Predictions of a model fitted to DFT for known or invented materials.

| crystal | space group | system | method | result |
|---|---|---|---|---|
| B2O5Si | #4 | at 300 K | ML-DFT (r2SCAN) | four phonon percent of heat carrying phonons scattering 25.5 |
| KHoGeTe3 | Cmcm | - | ML-r2SCAN+rVV10 shifted to the HSE06 gap | onset of direct absorption at 10 per μm 1.79 eV |